Estimates for ideal, clean interfaces

| formula | theory | remark | work of separation [J/m²] |
|---|---|---|---|
| Fm-3m Al(100) on P63/mcm Hf5Si3(10-10) | ML-estimated r2SCAN+rVV10 | - | 3.6 |
| LaSn$_{3}$(100) (Pm$\bar{3}$m)/MoB(001) (I4$_{1}$/amd) | ML-estimated r2SCAN+rVV10 | - | 2.4 |
| SnSe$_{2}$(0001) (P$\bar{3}$m1)/YI$_{3}$(0001) (R$\bar{3}$) | ML-estimated r2SCAN+rVV10 | - | 0.2 |
| DyH$_{2}$(111) (Fm$\bar{3}$m)/RbLuS$_{2}$(10$\bar{1}$4) (R$\bar{3}$m) | ML-estimated r2SCAN+rVV10 | this method failed a lab check: work of separation | 0.7 |
| CuAl(11$\bar{2}$) (C2/m)/LiPb(11$\bar{2}$0) (R$\bar{3}$m) | ML-estimated r2SCAN+rVV10 | - | 1.5 |
| PrH$_{2}$(111) (Fm$\bar{3}$m)/RhTe(10$\bar{1}$0) (P6$_{3}$/mmc) | ML-estimated r2SCAN+rVV10 | - | 1.5 |
| Pt(111) on TiSi2(010) (C54 structure) | ML-estimated r2SCAN+rVV10 | this method has passed no lab check, and failed one on pairs that react | 4.2 |
| MoP$_{2}$(010) (Cmc2$_{1}$)/LaSe(100) (Fm$\bar{3}$m) | ML-estimated r2SCAN+rVV10 | - | 1.7 |
| LuMg(111) (Pm$\bar{3}$m)/Nb(100) (Im$\bar{3}$m) | ML-estimated r2SCAN+rVV10 | - | 2.9 |
| Cu(110) (Fm$\bar{3}$m)/NiAl(111) (Pm$\bar{3}$m) | ML-estimated r2SCAN+rVV10 | - | 3.9 |
| Ti$_{3}$O(10$\bar{1}$1) (P$\bar{3}$1c)/AlTi$_{4}$N$_{3}$(0001) (P6$_{3}$/mmc) | ML-estimated r2SCAN+rVV10 | - | 3.8 |
| NbGa$_{3}$(112) (I4/mmm)/Al(100) (Fm$\bar{3}$m) | ML-estimated r2SCAN+rVV10 | - | 2.3 |
| Sb$_{2}$Te(0001) (P$\bar{3}$m1)/YB$_{6}$(111) (Pm$\bar{3}$m) | ML-estimated r2SCAN+rVV10 | - | 0.5 |
| Pn-3m Ag2O(110) on Cmc21 Ag2GeS3(100) | ML-estimated r2SCAN+rVV10 | - | 1 |
| P-421m BaTe3(100) on P-3m1 SrMg2As2(10-11) | ML-estimated r2SCAN+rVV10 | - | 0.6 |
| P63/mmc Tm(10-11) on P-6m2 MoC(10-11) | ML-estimated r2SCAN+rVV10 | - | 3.6 |
| Dy(10$\bar{1}$0) (P6$_{3}$/mmc)/Pt$_{2}$Ge$_{3}$(201) (Pnma) | ML-estimated r2SCAN+rVV10 | - | 3.2 |
| TiRe(100) (Pm$\bar{3}$m)/YCu$_{5}$(0001) (P6/mmm) | ML-estimated r2SCAN+rVV10 | - | 4.1 |
| P63/mcm Ti5Si3(10-10) on R-3m PtCoO2(0001) | ML-estimated r2SCAN+rVV10 | - | 7 |
| Fm-3m Ag(110) on Cmcm CaTi2O4(001) | ML-estimated r2SCAN+rVV10 | - | 1.5 |
| CdTe(110) (F$\bar{4}$3m)/CaF$_{2}$(110) (Fm$\bar{3}$m) | ML-estimated r2SCAN+rVV10 | - | 0.3 |
| Os(0001) (P6$_{3}$/mmc)/Ru$_{5}$Si$_{3}$(100) (Pbam) | ML-estimated r2SCAN+rVV10 | - | 5.1 |
| RuO$_{2}$(100) (P4$_{2}$/mnm)/CdTe(111)A (F$\bar{4}$3m) | ML-estimated r2SCAN+rVV10 | this method failed a lab check: work of separation | 0.9 |
| TiB$_{2}$(10$\bar{1}$2) (P6/mmm)/TiRu(100) (Pm$\bar{3}$m) | ML-estimated r2SCAN+rVV10 | - | 5.4 |